ML-r2SCAN+rVV10 gives the Cu₂ZnSiTe₂S₂(111̄) surface (C2) a specific surface energy of 0.54 J m⁻².